Approximate values from a learned model for known or invented materials:

beryllium platinum oxide (Be$_{2}$Pt$_{3}$O$_{8}$) [P6$_{3}$mc]; ML-r²SCAN+U; predicted band gap 1.54 eV
calcium magnesium telluride (CaMgTe$_{2}$) [Fd$\bar{3}$m], (110) surface plane; ML-DFT (r2SCAN); IP 5.00 eV